# Learned estimates of DFT results

With ML-r2SCAN meta-GGA, we obtain for NbAu$_4$In in #12 a density of states at the Fermi energy including spin-orbit interaction of 0.389 per eV per atom.